Estimates, from a fitted model

# ML-estimated elastic constant C33 [GPa]
K3In3Ge2Se10 | 31.7
C0.47Y0.53N | 241
KP3 | 29.4
Dy0.96Sr0.04 | 72
CuClF | 37.3
As0.4P0.6 | 49.2
Mo5GeP2 | 383
HoNi2Be2C | 259
SeF2 (#181) | 40.1
LuNi2B2N | 330
CNi2ScSi2 | 275
Al0.3Ga0.7Se | 35.7
Ce3As4 | 129
LuGa2 | 132
Ho2FeRh4Ge2 | 238
LuCo2B2C | 327
CoRe2PtO10 | 85
MnNb2 | 279
Ga3Fe8Co14Si22 | 387